1. C7H7N3OS [P1], (010) surface: ML-r2SCAN ionization potential 5.43 eV
2. TaNaF6(01-12) [R-3, rhombohedral]: ML-r²SCAN+rVV10 ionization potential 10.27 eV
3. TaGaO4(110) [Pnc2, orthorhombic]: ML-r2SCAN ionization potential 7.79 eV
4. elpasolite GaNaRb2F6(111): ML-r2SCAN ionization potential 6.42 eV
5. FeMnLiO4(011) [Imma, orthorhombic]: ML-r2SCAN ionization potential 4.72 eV
6. Al2ZnO4(311) [Fd-3m, cubic]: ML-r2SCAN ionization potential 5.87 eV
7. Cd2BeO3(01-12) [P-3m1, trigonal]: ML-r2SCAN ionization potential 5.33 eV
8. TlSbHfTe4 [Pnma], (001) surface: ML-r2SCAN ionization potential 4.84 eV
9. Ba3Hf2O7 [I4/mmm], (001) surface: ML-r2SCAN ionization potential 3.87 eV
10. In2BaP2(010) [P21/c, monoclinic]: ML-r²SCAN+rVV10 ionization potential 3.94 eV
11. MnNiLu2O6(10-14) [R-3, rhombohedral]: ML-r2SCAN ionization potential 6.02 eV
12. Al5Gd3O12(0001) [P-3m1, trigonal]: ML-r²SCAN+U ionization potential 6.28 eV
13. Cu3Ta7O19 [C2], (110) surface: ML-r2SCAN ionization potential 6.08 eV
14. TaLi2Cs2AsO6(102) [I4mm, tetragonal]: ML-PBEsol ionization potential 3.93 eV
15. C12H20N2O(100) [P21, monoclinic]: ML-r²SCAN+rVV10 ionization potential 4.77 eV
16. ordered MgTe0.2Se0.8(11-20) [R3m, rhombohedral]: ML-r²SCAN+rVV10 ionization potential 5.68 eV
17. BAs(10-10) [P63mc, hexagonal]: ML-r2SCAN ionization potential 4.88 eV
18. Cu2CdBTe3Br [Pmn21], (101) surface: ML-r2SCAN ionization potential 4.95 eV
19. BeBaSiO4(0001) [P63, hexagonal]: ML-r2SCAN ionization potential 4.61 eV
20. AsOH2F(100) [Pnma, orthorhombic]: ML-r²SCAN+rVV10 ionization potential 6.37 eV
21. C16H24N6O8 [P-1], (100) surface: ML-r2SCAN ionization potential 5.78 eV
22. Cs2LiGaAsP [Pbam], (010) surface: ML-r²SCAN+rVV10 ionization potential 1.44 eV
23. Ti5Re2O14 [P21/c], (21-1) surface: ML-r2SCAN ionization potential 5.63 eV
24. UB4H16(100) [Cmcm, orthorhombic]: ML-r²SCAN+rVV10 ionization potential 5.64 eV